Estimates for ideal, clean interfaces

[surrogate r²SCAN+rVV10] CeO2 (111) on Bi2Ti4O11 (201): interface separation energy = 1.06 J/m^2
[surrogate r²SCAN+rVV10] ZrGe (001) on WB2 (0001): interface separation energy = 3.99 J/m^2
[surrogate r²SCAN+rVV10] LaCuO3 (11-20) on BiGaO3 (001) (remark: this method failed a lab check: work of separation): interface separation energy = 1.39 J/m^2
[surrogate r²SCAN+rVV10] YbPd (110) on Sn2S3 (001) (remark: this method failed a lab check: work of separation): interface separation energy = 1.76 J/m^2
[surrogate r²SCAN+rVV10] TiGe2 (001) on hexagonal La (0001): interface separation energy = 2.46 J/m^2
[surrogate r²SCAN+rVV10] Ga (010) coating on TiSi-ended Ti5Si3 (10−11) (remark: this method has passed no lab check, and failed one on pairs that react): work of interfacial separation per unit area = 2.8 J/m^2
[surrogate r²SCAN+rVV10] Ti2C (110) on MgRh2O4 (110) (remark: this method failed a lab check: work of separation): interface separation energy = 6.56 J/m^2
[surrogate r²SCAN+rVV10] WSi2 (101) on Pd2B (110): interface separation energy = 2.69 J/m^2
[surrogate r²SCAN+rVV10] Tl2PtCl6 (110) on SiO2 (100) [P41212]: interface separation energy = 1.15 J/m^2
[surrogate r²SCAN+rVV10] Cu (001) coating on CaTiO3 (001) (remark: this method failed a lab check: a work of adhesion's change between two substrates): work of interfacial separation per unit area = 0.97 J/m^2
[surrogate r²SCAN+rVV10] Hf (0001) coating on Ta3N5 (110) (remark: this method failed its lab check): work of interfacial separation per unit area = 3.23 J/m^2
[surrogate r²SCAN+rVV10] Ia-3 In2O3(110) on R-3 Ba2BiSbO6(10-14): interface separation energy = 1.23 J/m^2